Within ML-r²SCAN+rVV10 with HSE06 band edges, cubic GaN(110)/CuBSe2(101) is found to have a valence band offset of GaN with respect to CuBSe2 of -1.6 eV.
cubic C(100)/ZnO(10-10) was studied in ML-r²SCAN+rVV10 with HSE06 band edges, where its valence band offset of C with respect to ZnO equals 1.4 eV.
Within ML-r²SCAN+rVV10 with HSE06 band edges, Fd-3m ZnGa2O4(110) on R-3m TlBiS2(10-11), fit 2 is found to have a valence band offset of ZnGa2O4 with respect to TlBiS2 of -2.9 eV.
Within ML-r²SCAN+rVV10 with HSE06 band edges, Ba2ZnAs2(010)/ZnO(11-20) is found to have a valence band offset of Ba2ZnAs2 with respect to ZnO of 2.3 eV.
Within ML-r²SCAN+rVV10 with HSE06 band edges, SrZnO2(001)/RbLuO2(10-14) is found to have a valence band offset of SrZnO2 with respect to RbLuO2 of -0.1 eV.
BaCu2S2(100)/cubic LaAlO3(110) was studied in ML-r²SCAN+rVV10 with HSE06 band edges, where its valence band offset of BaCu2S2 with respect to LaAlO3 equals 2.9 eV.
MgB7(001)/InGaSb2(100) [zincblende (110)] was studied in ML-r²SCAN+rVV10 with HSE06 band edges, where its valence band offset of MgB7 with respect to InGaSb2 equals -1.0 eV.
R-3m Bi4Te3(10-14) on F-43m GaP(110) was studied in ML-r²SCAN+rVV10 with HSE06 band edges, where its valence band offset of Bi4Te3 with respect to GaP equals 0.8 eV.
cubic CdS(110)/Ge(111) was studied in ML-r²SCAN+rVV10 with HSE06 band edges, where its valence band offset of CdS with respect to Ge equals -1.9 eV.
Within ML-r²SCAN+rVV10 with HSE06 band edges, Fm-3m RbI(110) on C2/c BiVO4(010) is found to have a valence band offset of RbI with respect to BiVO4 of 0.9 eV.
Within ML-r²SCAN+rVV10 with HSE06 band edges, Ar(111)/Ge2ON2(110) is found to have a valence band offset of Ar with respect to Ge2ON2 of -3.5 eV.
Within ML-r²SCAN+rVV10 with HSE06 band edges, Dy2O3(110)/monoclinic Ga2O3(100) (remark: 4f levels left out) is found to have a valence band offset of Dy2O3 with respect to Ga2O3 of 0.6 eV.